Surrogate-model predictions

Within surrogate r2SCAN, interstitially diffusing Br with charge -1 in AlAs (zinc-blende) is found to have a migration barrier of 1.12 eV.

Within estimated r2SCAN, mobile interstitial Cu in the +2 charge state in wurtzite ZnO is found to have a migration barrier of 0.53 eV.

Re migration by the vacancy mechanism in ZnS in F-43m (zinc-blende, on Zn's site, paired with a vacancy of Zn, charge -2) was studied in ML-predicted HSE06, where its kinetic barrier to long-range diffusion equals 1.75 eV.

La_i with charge +1 in BAs in F-43m (zinc-blende) was studied in surrogate HSE06, where its activation energy for migration equals 1.93 eV.

Ta on Au moving with a neighbouring V_Au in Au (fcc) was studied in ML-r2SCAN, where its migration barrier equals 1.19 eV.

Zr(i)^0 in 3C-SiC was studied in estimated r2SCAN, where its energy barrier for diffusion (excluding formation) equals 1.77 eV.

Interstitial Si atoms in charge state +2 in α-Al2O3 was studied in ML-r2SCAN, where its migration barrier equals 2.45 eV.

N migration by the interstitial mechanism in Cu2O in Pn-3m (cuprite, charge -3) was studied in ML-estimated r2SCAN, where its kinetic barrier to long-range diffusion equals 1.28 eV.

The +2 state of interstitially diffusing Zr in orthorhombic YF3 was studied in ML-r2SCAN, where its migration barrier equals 1.71 eV.

Co interstitial carrying total charge +1 in SiGe (ordered zinc-blende) was studied in ML-estimated HSE06, where its hopping barrier for long-range diffusion equals 0.63 eV.

Te-site Br with an adjacent Te vacancy [+3] in ZnTe (zinc-blende) was studied in surrogate HSE06, where its long-range migration barrier equals 1.39 eV.

Within estimated HSE06, vacancy-mediated S diffusion in HfO2 in P21/c (monoclinic, on O's site, paired with a vacancy of O, charge -2) is found to have a migration barrier of 3.51 eV.

The +2 state of substitutional Ca on the Ge sublattice diffusing with a Ge vacancy in Ge in Fd-3m (diamond-cubic) was studied in surrogate r2SCAN, where its migration barrier equals 1.8 eV.

Interstitial Re carrying total charge +5 in rutile TiO2 was studied in surrogate HSE06, where its migration barrier equals 1.78 eV.

Interstitial Mg atoms, q = 0 in α-quartz SiO2 was studied in ML-predicted r2SCAN, where its hopping barrier for long-range diffusion equals 0.68 eV.

Within ML-predicted HSE06, the +2 state of the interstitial S atom in BeO in P63mc (wurtzite) is found to have a diffusion barrier of 1.94 eV.

Within estimated r2SCAN, diffusing Ge interstitials, q = +2 in bulk 2H-WSe2 is found to have an energy barrier for diffusion (excluding formation) of 1.43 eV.

Zn(i) in the 0 charge state in ZrSiO4 in I41/amd (zircon-type) was studied in ML-predicted r2SCAN, where its migration barrier equals 0.34 eV.

Within ML-r2SCAN, copper migration by the interstitial mechanism in Sc2O3 in Ia-3 (bixbyite, charge +2) is found to have an energy barrier for diffusion (excluding formation) of 1.14 eV.

Te_int with charge 0 in ZnSe in F-43m (zinc-blende) was studied in ML-predicted r2SCAN, where its energy barrier for diffusion (excluding formation) equals 0.73 eV.

Interstitially diffusing Ta in the +5 charge state in La2O3 (hexagonal) was studied in surrogate HSE06, where its kinetic barrier to long-range diffusion equals 1.73 eV.

Vacancy-mediated K_Nb (V_Nb partner) in bcc Nb was studied in surrogate r2SCAN, where its activation energy for migration equals 1.45 eV.

Mg interstitial with charge 0 in Si2N2O (orthorhombic) was studied in ML-estimated r2SCAN, where its migration barrier equals 0.68 eV.

Ge in interstitial configuration carrying total charge +2 in Y3Al5O12 (garnet) was studied in ML-estimated r2SCAN, where its activation energy for migration equals 0.99 eV.